Predictions of a model fitted to DFT for real and hypothetical materials (not simulated directly):

compound & space group & case & functional & result \\
\hline
La2GeSb(001) slab & Cmcm & - & ML-RPBE & RPBE adsorption energy of C 2.97 eV \\
Zr12BGa6N5(0001) slab & P-3m1 & - & an ML model of the study of adsorption in HSE06+D4 (starting from r2SCAN's structures) & nitrogen adsorption energy E_ads at the HSE06-D4 level -2.79 eV \\
SrGe7N10 & Pc & (010) surface & ML-BEEF-vdW, on RPBE's structures & CO adsorption energy (BEEF-vdW) -1.00 eV \\
TiTa2N & P4/nmm & (110) surface & ML-r2SCAN & DFT-r2SCAN adsorption energy of atomic fluorine -2.59 eV \\
La2YSe & P4/nmm & (111) surface & ML-RPBE & OOH adsorption energy using the revised PBE functional of Hammer, Hansen and Nørskov 1.61 eV \\
ZnAl2SiAs4(010) slab & Pc & - & an ML model of the study of adsorption in HSE06+D4 (starting from r2SCAN's structures) & hydrogen adsorption energy E_ads at the HSE06-D4 level 0.51 eV \\
ZrPdSi(210) slab & Pnma & - & ML-RPBE & RPBE adsorption energy of H -0.40 eV \\
BaCd7O8(11-20) slab & P3m1 & - & an ML model of the study of adsorption in HSE06+D4 (starting from r2SCAN's structures) & adsorption energy E_ads of OH calculated using HSE06 with the D4 dispersion correction 1.50 eV \\
AuPt2P2SeS(100) slab & Pnma & - & ML-r2SCAN & r2SCAN-calculated adsorption energy E_ads for NH3 -1.07 eV \\
Zr6CrRu5(001) slab & Immm & - & an ML model of the study of adsorption in HSE06 (starting from r2SCAN's structures) & CO adsorption energy (HSE06) -2.73 eV \\
GaAl4Sb5 & Imm2 & (001) surface & ML-RPBE & RPBE adsorption energy of H 0.57 eV \\
Ti6BP2(11-21) slab & P-6 & - & an ML model of the study of adsorption in HSE06 (starting from r2SCAN's structures) & OH adsorption energy (HSE06) -2.79 eV \\
yttrium borate (YBO3) & Pnma & (121)-oriented surface & ML-RPBE & RPBE adsorption energy of H 1.43 eV \\
Ce2TiO6(110) slab & Immm & - & ML-BEEF-vdW, on RPBE's structures & N adsorption energy (BEEF-vdW) 2.53 eV \\
BiTiSe(11-20) slab & P3m1 & - & ML-r2SCAN & DFT-r2SCAN adsorption energy of atomic sulfur -1.43 eV \\
Fe3PtAl8(110) slab & P2/m & - & ML-RPBE & RPBE adsorption energy of O -1.37 eV \\
Ba5ZnIn3(10-10) slab & P63/mcm & - & ML-RPBE & OH adsorption energy using the revised PBE functional of Hammer, Hansen and Nørskov -1.64 eV \\
L12 Pd3Pb(111) slab & - & - & ML-RPBE & RPBE adsorption energy of H -0.52 eV \\
Se4CrP4(110) slab & I4/m & - & ML-BEEF-vdW, on RPBE's structures & S adsorption energy (BEEF-vdW) 0.12 eV \\
Th2Ga4Al3(110) slab & Cmce & - & ML-RPBE & RPBE adsorption energy of H -0.25 eV \\
Zr6Si5 & Ibam & (010) surface & ML-r2SCAN & r2SCAN-calculated adsorption energy E_ads for OH -2.26 eV \\
YGaAg2Hg2S6(100) slab & Pnma & - & ML-r2SCAN & r2SCAN-calculated adsorption energy E_ads for H2O -0.77 eV \\
Mg14ScAu & P-3m1 & (0001) surface & ML-RPBE & OH adsorption energy using the revised PBE functional of Hammer, Hansen and Nørskov -1.36 eV \\
AgGaZrWTe6(0001) slab & P312 & - & ML-RPBE & CO adsorption energy using the revised PBE functional of Hammer, Hansen and Nørskov -0.31 eV \\
FeRhSb4(001) slab & P-1 & - & ML-RPBE & RPBE adsorption energy of H 0.04 eV \\
Ni3BiN(100) slab & Pm-3m & - & ML-RPBE & RPBE adsorption energy of O 1.08 eV \\
Pt5CuN(001) slab & P4/mmm & - & ML-RPBE & RPBE adsorption energy of O 1.05 eV \\
CaTe2(0001) slab & P-3m1 & - & ML-RPBE & OH adsorption energy using the revised PBE functional of Hammer, Hansen and Nørskov 1.10 eV \\
hafnium oxide (HfO2) & P42/nmc & (100)-oriented surface & an ML model of the study of adsorption in HSE06+D4 (starting from r2SCAN's structures) & fluorine adsorption energy E_ads at the HSE06-D4 level 1.11 eV \\
CrPt4Cu3(101) slab & I4/mmm & - & an ML model of the study of adsorption in HSE06+D4 (starting from r2SCAN's structures) & oxygen adsorption energy E_ads at the HSE06-D4 level 0.00 eV \\
CuTe & P3m1 & (0001) surface & ML-RPBE & RPBE adsorption energy of H 0.07 eV \\
Ag2ZnGeSe4(110) slab & I-4 & - & ML-RPBE & RPBE adsorption energy of O 1.72 eV \\